Estimates, from a fitted model

For each compound: ML-estimated static dielectric constant; ML-estimated band gap [eV]; ML-estimated formation enthalpy [eV/atom]; ML-estimated bulk modulus B [GPa]
KNiVO4 = 7.8 2.1 -2.11 61
CaCu3Zr4O12 = 45.4 2.1 -2.86 190
Ni2NClO3 = 5.9 2.9 -0.77 49.4
Zn2VO3(SbO4) = 10.0 3.0 -1.92 87
LiLa2NbO6 = 28.7 4.0 -3.34 99
copper diiodide (C2/c) = 8.0 1.4 -0.22 17.5
CaH2CSe2O6 = 7.3 4.5 -1.40 37.4
CaZrTa2O8 = 27.9 4.6 -3.39 154
Ba0.84Ca0.16ZrO3 = 53 4.9 -3.68 152
ZnBi4TeSe6 = 67 0.51 -0.38 42.9
La0.78Tm1.22O3 = 22.3 5.5 -3.87 147
barium cadmium niobate = 57 3.7 -2.99 133
La0.94Nd0.06NbO4 = 20.1 4.4 -3.42 115
Al1.85Y0.15O3 (R-3c) = 11.9 8.1 -3.51 231
Be2Si0.03C0.97 = 10.7 2.4 -0.37 185
SnGeTeO6 = 16.5 3.9 -1.60 87
Lu0.94Ba0.06ZrTaO6 = 25.9 4.4 -3.57 163
AlVO4 = 8.3 3.3 -2.80 120
Ta2Nb2Se15Pb5 = 57 0.72 -0.69 39.6
RbGeTmO4 = 9.7 5.3 -2.80 79
Ba0.1Sr0.9GeO3 = 13.3 4.3 -2.63 121
Ni0.0892Tl0.0028Fe2.902O4 = 22.0 1.6 -1.66 187
Ba2DyNbCe0.0144Y0.0036O6.04 = 40.9 3.8 -3.42 146
Sr2ZnSO6 = 13.1 5.6 -2.50 110
LaGeBiO5 = 26.1 3.5 -2.37 100
Ba4V2O9 = 14.0 3.5 -3.06 63
SrHf0.75Ti0.25O3 = 43.7 3.9 -3.62 157
Pr3Si2Br3O7 = 11.3 5.5 -3.24 77
TmCuO3 = 14.3 1.5 -2.34 147
DyTiVS6 = 32.4 0.63 -1.44 57
Pr2SrNiO6 = 18.6 1.1 -2.76 134
Ca4PrB3S10 = 11.2 3.1 -1.60 48.8